Surrogate-model predictions (not simulated directly):

compound & method & result \\
\hline
ZrO2 (101) [P42/nmc] with an AgTcO4 (001) [I41/a] overlayer & ML-r²SCAN+rVV10 with HSE06 band edges & valence band offset (AgTcO4 relative to ZrO2) 0.1 eV \\
Sb2Te3 (0001) [R-3m] with a La2O3 (0001) [P-3m1] overlayer & ML-r²SCAN+rVV10 with HSE06 band edges & valence band offset (La2O3 relative to Sb2Te3) -1.6 eV \\
P63/mmc MoTe2(0001) on Pm-3m LaAlO3(110), fit 3 & ML-r²SCAN+rVV10 with HSE06 band edges & valence band offset (MoTe2 relative to LaAlO3) 2.3 eV \\
I23 Bi12GeO20(100) on Aea2 Si2CN4(100) & ML-r²SCAN+rVV10 with HSE06 band edges & valence band offset (Bi12GeO20 relative to Si2CN4) -0.3 eV \\
I-42m Ag2BaGeS4(100) on Pnma PbBr2(001) & ML-r²SCAN+rVV10 with HSE06 band edges & valence band offset (Ag2BaGeS4 relative to PbBr2) 1.9 eV \\
Mg3NF3 (100) [Pm-3m] with an Ar (111) [Fm-3m] overlayer & ML-r²SCAN+rVV10 with HSE06 band edges & valence band offset (Ar relative to Mg3NF3) -5.4 eV \\
SrTiN2 (001) [P4/nmm] with a Cu2O (111) [Pn-3m] overlayer & ML-r²SCAN+rVV10 with HSE06 band edges & valence band offset (Cu2O relative to SrTiN2) -0.1 eV \\
C2/c SrGeO3(11-1) on I4/m Ga2Te5(100) & ML-r²SCAN+rVV10 with HSE06 band edges & valence band offset (SrGeO3 relative to Ga2Te5) -2.7 eV \\